Surrogate-model predictions

1. Im-3m Na(100) on P6/mmm BaAg5(0001): ML-predicted r2SCAN+rVV10 work of interfacial separation 1.14 J m-2
2. tetragonal LaOBr(001) on an orthorhombic BaMgF4(010) substrate: ML-predicted r2SCAN+rVV10 work of interfacial separation 0.36 J m-2
3. hexagonal TiSe(10-10) on an orthorhombic Cu2SnTe3(121) substrate: ML-predicted r2SCAN+rVV10 work of interfacial separation 0.88 J m-2
4. monoclinic TaSe3(001) on a cubic ThO2(110) substrate: ML-predicted r2SCAN+rVV10 (remark: this method failed a lab check: work of separation) work of interfacial separation 0.63 J m-2
5. 3C-Ag(110) on an orthorhombic CaNb2O4(100) substrate: ML-predicted r2SCAN+rVV10 (remark: this method failed a lab check: work of separation) work of interfacial separation 1.25 J m-2
6. rhombohedral Bi(01-15) on a hexagonal BN(0001) substrate: ML-predicted r2SCAN+rVV10 (remark: this method failed a lab check: work of separation) work of interfacial separation 0.27 J m-2
7. I4/mmm TiAl3(001) on Fm-3m PtSn2(110): ML-predicted r2SCAN+rVV10 work of interfacial separation 2.3 J m-2
8. tetragonal CoGa3(111) on a cubic C(111) substrate: ML-predicted r2SCAN+rVV10 (remark: this method failed a lab check: work of separation) work of interfacial separation 3.72 J m-2